Approximate values from a learned model for materials that may not exist

Mn8Pd8S7O46 (P1); ML-r2SCAN+U; bulk modulus: 72 GPa
Sc2Pd3Bi (P4/nmm); ML-r2SCAN meta-GGA; bulk modulus: 101 GPa
orthorhombic CrV<sub>4</sub>Al<sub>4</sub>Mn<sub>7</sub> (Pnna); ML-r2SCAN meta-GGA; bulk modulus: 92 GPa
monoclinic Sc<sub>3</sub>Sb<sub>5</sub>WO<sub>18</sub> (C2); ML-r2SCAN+U; bulk modulus: 156 GPa